formula; symmetry; functional; remark; maximum zone-center phonon frequency (no LO-TO splitting) [cm^-1]
SmZrTaO6; No. 163; ML-r2SCAN; without LO-TO splitting; 763
Ag2ZnTiTe4; No. 121; ML-HSE06+D3; without LO-TO splitting; 272
ordered Sr0.5Ca0.5Al; No. 143; ML-r2SCAN; without LO-TO splitting; 306
AuPd(SO4)2; No. 12; ML-r2SCAN; without LO-TO splitting; 1261
MgF2; P42/mnm; ML-r2SCAN; without LO-TO splitting; 543
Ca3Ir(BN)3; P21/m; ML-r2SCAN; without LO-TO splitting; 1557
PtSi2As4; R-3; ML-r2SCAN; without LO-TO splitting; 437
Rb2CaV2O7; No. 2; ML-r2SCAN; without LO-TO splitting; 948
Ce2S2Te; No. 139; ML-r²SCAN+U; without LO-TO splitting; 276
K2Ni3Cl8; No. 12; ML-r²SCAN+U; without LO-TO splitting; 284
C8H8Cl2CoN4; No. 98; ML-r²SCAN+rVV10; without LO-TO splitting; 3333
Sr2Nb2O7; P-1; ML-r2SCAN; without LO-TO splitting; 887